crystal & space group & theory & bulk elastic modulus [GPa] \\
\hline
tetragonal MnGe$_{2}$ (manganese germanide) & I4$_{1}$/amd & ML-DFT (r2SCAN) & 76 \\